Estimates, from a fitted model

For each compound: ML-estimated energy of formation [eV/atom]; ML-estimated bulk modulus [GPa]
BiS₀.₂₈Se₀.₇₂I -0.37, 23
MgS₃ -0.87, 37
Nd0.92Pr0.08CoO2.985 -2.59, 170
KP₇ -0.19, 19
AlF₁₀GdNaRb₃ -3.65, 46
Ho₃NbS₇ -1.92, 76
AlY₃ -0.31, 52
HO₉P₂RbScTi (P1̄, #2) -2.79, 56